Estimates, from a fitted model

Columns: ML-estimated band gap [eV]; ML-estimated Young's modulus [GPa]; ML-estimated static dielectric constant
Ag6 As1 Br1 Se5 1.04, 32, 14.6
Gd2 P4 S16 Zn3 3.09, 46, 10.0
Be3 Ca6 P8 Y2 1.33, 100, 18.8
Cs1 Sc7 Se11 1.27, 73, 17.9
Al0.35In0.65N 2.21, 200, 10.9
Cd2 O21 P7 Rb3 6.13, 64, 6.1
Sr2InVO6 2.63, 160, 20.4
Ag2MnO2 (space group Immm) 1.32, 77, 15.8
As1 Eu1 Se3 1.05, 48, 18.5
Fe2BAs3O12 3.07, 100, 8.7
HfS1.96Te0.04 1.77, 64, 26.4
In2Se2.36Te0.64 1.46, 32, 10.7
HfS0.2Se1.8 1.16, 60, 31.9
NiTiN2 0.96, 330, 32.9
ScCuCa0.015Sr0.015O2 3.95, 130, 11.7
Cs5 Ga2 Se7 Tl1 2.17, 21, 8.4
LaTeBO2 2.84, 45, 10.9
FeGeS1.9Se0.1 0.74, 80, 24.0
EuCdGeSe3.83S0.17 2.24, 46, 11.9
Rb3Gd3P4Se16 2.15, 28, 11.2
Hf1 La1 O6 Ta1 4.33, 190, 35.8
I6 K2 Sn1 1.52, 12, 8.8
Zn0.95S0.94Ga0.06P0.05 3.21, 90, 8.9
Cs1.9K0.1P2PdSe6 1.65, 18, 8.3
In0.75Ga1.25GePbSe6 1.86, 42, 18.3
Co3O2Br2 3.15, 47, 7.0
Tl0.1K1.9La2Sb2S9 2.14, 38, 16.8
As2 B3 O9 5.59, 100, 5.4
In2 Na1 Se6 Ta1 1.73, 31, 14.2
Ba1 Ca3 O15 Sr1 Ta4 4.25, 180, 36.3
H6 Mg1 Zr1 2.80, 110, 22.0
K2 Pd3 Rh1 Se6 1.03, 35, 12.0